Formula  Space group  Functional  Energy of formation [eV per atom]
trigonal gallium barium iridium oxide (Ga₂BaIrO₆)  #147  ML-r²SCAN+U  -1.94